According to ML-r2SCAN, FeIrPt6 (I4/mmm) has a N(EF) of 0.84 per eV per atom. According to ML-r2SCAN, La2GaSn3 (C2/c, no. 15) has a N(EF) of 0.445 per eV per atom. At the ML-r2SCAN level, Tc2FeB2 (P4/mbm) shows a N(EF) of 0.488 per eV per atom. According to ML-r2SCAN, Nb2Cu5Si4W (P4/mmm) has a N(EF) of 0.262 per eV per atom. At the ML-r2SCAN level, NAuSn2 (P-3m1) shows a N(EF) of 0.293 per eV per atom. At the ML-r2SCAN level, Li3Mg4Ga (R-3m, no. 166) shows a N(EF) of 0.276 per eV per atom. According to ML-r2SCAN, V9GaGe2 (P-3, no. 147) has a N(EF) of 1.09 per eV per atom. According to ML-r2SCAN, SmZr5Sn2 (I4/m, no. 87) has a N(EF) of 0.96 per eV per atom.